Calculated results with some random noise added

[approximate HSE06 hybrid DFT] monoclinic HfO2 (P2_1/c), Ca–Sr defect pair (Ca_Hf–Sr_Hf) (remark: the host may rearrange around Ca_Hf–Sr_Hf(0); the host may rearrange around Ca_Hf–Sr_Hf(-1)): (0/-) defect level above the top of the valence band = 0.72 eV